ML estimates for known or invented materials (not first-principles results)

We ran ML-r2SCAN meta-GGA on spinel MnIn2O4 and found that its low-frequency dielectric constant is 10.1.
When ZnTiN2 (10-14) [R-3m] is calculated with ML-r2SCAN meta-GGA, the VBM depth below vacuum is 4.56 eV.
When the Co (0001)–K-terminated KMgF3 (001) interface is calculated with ML-r2SCAN+rVV10 with HSE06 band edges, the n-type barrier height is 5.70 eV.
We ran ML-r2SCAN+rVV10 on Fm-3m HoTe(100) on F-43m SiC(110) (remark: this method failed a lab check) and found that its work of separation is 1.97 J m⁻².
When a MoAl gate electrode on amorphous Al2O3 is calculated with ML-r2SCAN meta-GGA (remark: a learned potential made the glass), the W_sep (unrelaxed) is 1.59 J m⁻².
We ran ML-r2SCAN meta-GGA on a neutral O-site vacancy (V_O) in LiLaO2 [P63/mmc] (oxygen-rich environment) and found that its formation energy E_f is 6.60 eV.
When the (110) surface of Ca3MgTe4 [P4/mmm] (from the bulk band edges) is calculated with ML-r2SCAN+rVV10, the VBM depth below vacuum is 4.71 eV.
We ran ML-r2SCAN meta-GGA on amorphous La80Sc20 oxide (remark: a learned potential made the glass) and found that its predicted bandgap energy with band tails included is 3.72 eV.
We ran ML-r2SCAN meta-GGA on amorphous In0.59Si0.22Ga0.19O1.61 (remark: a learned potential made the glass) and found that its ε_s is 12.3.
When the junction between Al0.6875Ga0.3125P and GaAs0.8125P0.1875 on GaAs(001) is calculated with ML-HSE06 + spin-orbit coupling (remark: this method failed a lab check), the CBO (second layer relative to the first layer) is 0.29 eV.
We ran ML-r2SCAN meta-GGA on a dilute Ga solute in Zr [P6/mmm] and found that its enthalpy of dissolution of the solute from its elemental form is -0.85 eV.
We ran ML-r2SCAN+rVV10 with HSE06 band edges on SrSnO3 (001) [Pnma] on top of SrY2O4 (001) [Pnma], fit 2 and found that its VBO (film relative to the substrate) is -0.64 eV.
When a stack of two ZnC4H2O4(H2O)2 monolayers is calculated with ML-r2SCAN+rVV10 (remark: this method failed a lab check), the work of separation is 0.621 J m⁻².
We ran ML-r2SCAN with HSE06's shift on amorphous Sb24As23Se53 (remark: a learned potential made the glass; this method failed a lab check) and found that its predicted optical band gap (Tauc) is 1.31 eV.
We ran ML-r2SCAN meta-GGA on Cs2CeHg2S5 [P2/c] and found that its bulk modulus is 23.1 GPa.
When Sc3GaS6 [P21] (300 K) is calculated with ML-r2SCAN meta-GGA, the lattice thermal conductivity κ_pure of isotopically pure material is 2.57 W/mK.
We ran ML-r2SCAN+D3 on amorphous Ge33Se67 (remark: a learned potential made the glass) and found that its predicted E_g excluding tail states is 1.65 eV.
We ran ML-r2SCAN meta-GGA on CuPtIn4 [Amm2] and found that its E_form is -0.30 eV atom⁻¹.
We ran ML-r2SCAN meta-GGA on Ba2CuSi (111) [Amm2] and found that its electron work function is 2.38 eV.
When the (10-14) surface of AgOsO3 [R-3] (from the bulk band edges) is calculated with ML-r2SCAN meta-GGA, the VBM depth below vacuum is 5.80 eV.
When 1L α-In2Se3 (octahedral In down) in contact with Ag (111) is calculated with ML-r2SCAN+rVV10, the W_ad (unrelaxed) is 0.87 J m⁻².
When SiO2 (100) [I-42d]/BaSb2O6 (11-20) [P-31m] is calculated with ML-r2SCAN+rVV10 (remark: this method failed a lab check), the work of separation is 2.35 J m⁻².
We ran ML-r2SCAN meta-GGA on Y3As2Nb (10-12) [P-3m1] and found that its electron work function is 3.26 eV.
When La6Ag5As6 [R-3m] is calculated with ML-DFT (PBEsol), the ρ(300 K) is 78 uOhm cm.